{"compound": "RuAl(110) coating on Ni₂B(112)", "method": "ML-r2SCAN+rVV10", "remark": "this method failed a lab check", "interfacial cleavage energy [J/m^2]": 4.28}
{"compound": "Cu₃ZnVGeS₆", "space_group": "#121", "method": "ML-hybrid DFT (HSE06)", "ε_inf": 7.37}
{"compound": "Ni₃Sm₅C", "space_group": "#63", "system": "neutral Sm vacancy defect (v_Sm), Sm-rich", "method": "ML-DFT (r2SCAN)", "energy of formation [eV]": 2.42}
{"compound": "CuMgCoO4", "space_group": "Imma", "method": "ML-r2SCAN+U", "heat of formation [eV/atom]": -1.53}